Surrogate-model predictions

ML-HSE06 predicts that a complex of La at a Ge site and S at an O site in quartz-type GeO2 has an association energy for La_Ge(-1) + S_O(0) → La_Ge–S_O(-1) of 0.36 eV. ML-HSE06 predicts that a single Ga vacancy directly beside one B atom in place of a host Ga atom in β-Ga2O3 has a binding energy with pair and constituents neutral of 0.42 eV. surrogate HSE06 predicts that O occupying one Zn site paired with interstitial N at nearest-neighbour distance in wurtzite ZnO has a complex binding energy with E_F at the valence band's top of 0.84 eV. estimated HSE06 gives Be on Al's site next to Sn on Al's site in w-AlN an energy lowering upon pairing, Be_Al(-1) + Sn_Al(-1) → Be_Al–Sn_Al(-2) of -0.17 eV. ML-predicted HSE06 gives the Lu_Hf-Sr_Hf pair in ferroelectric orthorhombic HfO2 a pair binding energy (Lu_Hf(-1) + Sr_Hf(-2) → Lu_Hf–Sr_Hf(-3)) of -0.3 eV. estimated HSE06 gives a single Mn interstitial directly beside a vacant O site in θ-Al2O3 a neutral complex dissociation energy of 0.93 eV. ML-predicted HSE06 gives the P-on-Ge substitution as a nearest neighbour of the Li interstitial in SiGe, ordered as zinc blende (the real alloy is random) a Fermi-level-dependent binding energy at mid-gap of -0.43 eV. ML-predicted HSE06 gives the nearest-neighbour pair of Ga at a site normally held by O and the N-on-O substitution in monoclinic ZrO2 a binding energy (positive if they attract) (between neutral defects) of 2.93 eV. surrogate HSE06 gives the nearest-neighbour configuration of substitutional Ga on the Ti site and Hf at a site normally held by Ti in rutile TiO2 a pair binding energy (Ga_Ti(-1) + Hf_Ti(0) → Ga_Ti–Hf_Ti(-1)) of -0.04 eV. estimated HSE06 predicts that C on N's site next to interstitial Cr in BN [F-43m] has a binding energy for E_F pinned at the conduction band's bottom of 0.18 eV. estimated HSE06 gives a nearest-neighbor pair of Te in place of one As atom and Si on the Ga site in zinc-blende GaAs a binding energy when E_F lies at the conduction band's bottom of -0.25 eV. estimated HSE06 gives P on O's site next to interstitial Li in MgO [Fm-3m] a binding energy with the Fermi level at the valence band's top of -1.33 eV. ML-estimated HSE06 predicts that a single Zn atom replacing Y adjacent to Zn at a site normally held by Y in bixbyite Y2O3 has a stabilization energy of the pair in Zn_Y(0) + Zn_Y(+1) → Zn_Y–Zn_Y(+1) of 1.18 eV. ML-predicted HSE06 gives the As-on-In substitution next to the B_Zn substitutional defect in crystalline InGaZnO4, with Ga and Zn ordered in rows a binding energy of the pair in charge state +1 of 0.31 eV. surrogate HSE06 gives the Na_i defect adjacent to the Fe interstitial in diamond a fixed-charge binding energy (q = +1) of 0.66 eV. surrogate HSE06 gives the Zn_W substitutional defect immediately neighbouring Se occupying one S site in 2H-WS2 a reaction energy gain for Se_S(0) + Zn_W(-3) → Se_S–Zn_W(-3) of -0.01 eV. estimated HSE06 predicts that Al at a Si site next to Ca replacing a Si atom in alpha-quartz SiO2 [P3221] has a pair binding energy (Al_Si(0) + Ca_Si(0) → Al_Si–Ca_Si(0)) of 1.92 eV. surrogate HSE06 gives a manganese interstitial paired with an O_i interstitial in hexagonal GaN a binding energy in the neutral charge state of 1.53 eV. ML-estimated HSE06 gives the first-neighbour pair formed by La occupying one W site and Nb occupying one W site in 2H-WSe2 [P63/mmc] a complex binding energy with E_F at the valence band's top of 0.72 eV. ML-predicted HSE06 predicts that the 1NN complex of P on the O sublattice with a single As atom replacing O in cubic Sc2O3 [Ia-3] has a neutral binding energy of 2.27 eV. estimated HSE06 predicts that an extra, interstitial chromium atom beside aluminum on the carbon site in 4H-SiC has a binding energy of the 0 complex of 1.18 eV. ML-predicted HSE06 predicts that the Br_Te-C_i pair in zinc-blende CdTe [F-43m] has a binding energy with pair and constituents neutral of 0.49 eV. surrogate HSE06 gives the Al_In-Ba_In pair in cubic InP [F-43m] a binding energy of the pair in charge state -1 of 0.21 eV. estimated HSE06 gives the Ca_Mo substitutional defect with one La atom in place of a host Mo atom as its nearest neighbour in bulk 2H-MoS2 a fixed-charge binding energy (q = -1) of 1.03 eV.